Learned estimates of DFT results for materials that may not exist.

ML-r2SCAN with HSE06 band edges run on Ca₁₁Al₁₄O₃₂ in No. 5, In-for-Ca substitution (InCa), in the growth that favours it most (remark: further charges may be stable) finished: formation energy with Fermi level in mid gap = 0.14 eV
an ML model of the study of a defect (r2SCAN, against HSE06's band edges) run on SiC in F-43m, Ir on Si's site (remark: further charges may be stable) finished: defect's formation energy in mid-gap, under the growth that favours it = 4.22 eV
ML-r2SCAN+rVV10 with HSE06 band edges run on Rb₂S₂ in No. 189, N-for-S substitution (NS), in the growth that favours it most (remark: further charges may be stable) finished: formation energy with Fermi level in mid gap = 3.54 eV
ML-r2SCAN with HSE06 band edges run on alpha-Mg₂GeO₄, C-for-O substitution (CO), in the growth that favours it most (remark: further charges may be stable) finished: formation energy with Fermi level in mid gap = 5.30 eV
ML-r2SCAN+rVV10 with HSE06 band edges run on Al15Si4As9P6 in Pmn21, Al vacancy, in the growth that favours it most (remark: further charges may be stable) finished: formation energy with Fermi level in mid gap = 2.68 eV
an ML model of the study of a defect (r2SCAN, against HSE06's band edges) run on TaNbO₄ in No. 12, Li interstitial (Liᵢ) (remark: further charges may be stable) finished: defect's formation energy in mid-gap, under the growth that favours it = 0.98 eV
ML-r2SCAN with HSE06 band edges run on Cu₂ZnSiTe₂S₂ in No. 5, N-for-S substitution (NS), in the growth that favours it most (remark: further charges may be stable) finished: formation energy with Fermi level in mid gap = 2.39 eV
ML-r2SCAN with HSE06 band edges run on Ba₂GeO₃ in No. 6, Ba vacancy (VBa), in the growth that favours it most (remark: further charges may be stable) finished: formation energy with Fermi level in mid gap = 0.65 eV
an ML model of the study of a defect (r2SCAN, against HSE06's band edges) run on BeS in No. 216, Na interstitial (Naᵢ) (remark: further charges may be stable) finished: defect's formation energy in mid-gap, under the growth that favours it = 3.06 eV
ML-r2SCAN with HSE06 band edges run on Na₂SiAs₂ in No. 72, native As interstitial (Asᵢ), in the growth that favours it most (remark: further charges may be stable) finished: formation energy with Fermi level in mid gap = 1.38 eV
an ML model of the study of a defect (r2SCAN, against HSE06's band edges) run on NaScTi₂O₆ in No. 148, Cr interstitial (Crᵢ) (remark: further charges may be stable) finished: defect's formation energy in mid-gap, under the growth that favours it = -0.57 eV
ML-r2SCAN with HSE06 band edges run on Bi(BF₄)₃ in No. 176, Pd-for-B substitution (PdB), in the growth that favours it most (remark: further charges may be stable) finished: formation energy with Fermi level in mid gap = 1.46 eV
ML-r2SCAN+rVV10 with HSE06 band edges run on Ba3SbN in P63/mmc, W on Sb's site, in the growth that favours it most (remark: further charges may be stable) finished: formation energy with Fermi level in mid gap = 3.89 eV
ML-r2SCAN with HSE06 band edges run on Li₅TaO₅ in No. 12, Au-for-Ta substitution (AuTa), in the growth that favours it most (remark: further charges may be stable) finished: formation energy with Fermi level in mid gap = 1.69 eV
an ML model of the study of a defect (r2SCAN+rVV10, against HSE06's band edges, with one trapped carrier's self-interaction removed) run on PbO in No. 57, Li-for-Pb substitution (LiPb) (remark: further charges may be stable) finished: defect's formation energy in mid-gap, under the growth that favours it = 0.62 eV
ML-r2SCAN with HSE06 band edges run on HfGe₂O₆ in No. 15, F-for-O substitution (FO), in the growth that favours it most (remark: further charges may be stable) finished: formation energy with Fermi level in mid gap = 0.23 eV
ML-r2SCAN with HSE06 band edges run on In₃(PO₄)₂ in No. 220, H interstitial (Hᵢ), in the growth that favours it most (remark: further charges may be stable) finished: formation energy with Fermi level in mid gap = 1.02 eV
an ML model of the study of a defect (r2SCAN, against HSE06's band edges) run on Gd₂Mg₂NbCr₃BO₁₈ in No. 2, H interstitial (Hᵢ) (remark: further charges may be stable) finished: defect's formation energy in mid-gap, under the growth that favours it = -0.07 eV
ML-r2SCAN with HSE06 band edges run on SrSi₇N₁₀ in No. 7, Tb-for-Sr substitution (TbSr), in the growth that favours it most (remark: further charges may be stable) finished: formation energy with Fermi level in mid gap = 1.40 eV
an ML model of the study of a defect (r2SCAN, against HSE06's band edges) run on In₄GeS₄ in No. 205, C-for-Ge substitution (CGe) (remark: further charges may be stable) finished: defect's formation energy in mid-gap, under the growth that favours it = 2.74 eV
ML-r2SCAN with HSE06 band edges run on GaN in No. 216, Po-for-N substitution (PoN), in the growth that favours it most (remark: further charges may be stable) finished: formation energy with Fermi level in mid gap = 6.49 eV
ML-r2SCAN with HSE06 band edges run on AuCuCdSiS₄ in No. 82, S vacancy (VS), in the growth that favours it most (remark: further charges may be stable) finished: formation energy with Fermi level in mid gap = 1.63 eV
ML-r2SCAN+rVV10 with HSE06 band edges run on Y₃Ga₃Ag₆Te₇Se₅ in No. 62, B-for-Te substitution (BTe), in the growth that favours it most (remark: further charges may be stable) finished: formation energy with Fermi level in mid gap = 2.98 eV
ML-r2SCAN with HSE06 band edges run on Ag₂BaSnS₄ in No. 82, Ag vacancy (VAg), in the growth that favours it most (remark: further charges may be stable) finished: formation energy with Fermi level in mid gap = -0.05 eV